Estimated by a model fitted to DFT

Within ML-estimated DFT-HSE06, the Ta_Ga-V_N complex in GaN (gallium nitride) (remark: shallow levels aren't counted) is found to have a (3+/2+) defect level above the top of the valence band of 1.43 eV. Within ML-predicted DFT-HSE06, Mo on C's site next to interstitial Li in 4H-SiC (space group P63mc) (remark: shallow levels aren't counted) is found to have a (+/0) defect level above the top of the valence band of 2.51 eV. Within ML-predicted DFT-HSE06, N on Si's site next to interstitial vanadium (V, which isn't a vacancy) in diamond cubic Si (space group Fd-3m) (remark: shallow levels aren't counted) is found to have a (+/0) defect level above the top of the valence band of 0.54 eV. Within estimated DFT-HSE06, the S_O-Beᵢ complex in baddeleyite-type hafnium oxide (remark: shallow levels aren't counted) is found to have a (8+/6+) defect level above the top of the valence band of 0.66 eV.